Values estimated by a neural network for materials that may not exist.

- amorphous Al64La25Ti11 oxide: ML-r²SCAN+rVV10 (remark: a learned potential made the glass) formation energy -3.40 eV atom⁻¹
- amorphous hafnium boron tantalum aluminum oxide (Hf0.35B0.27Ta0.26Al0.12O1.935): ML-r²SCAN+rVV10 (remark: a learned potential made the glass) formation energy -3.16 eV atom⁻¹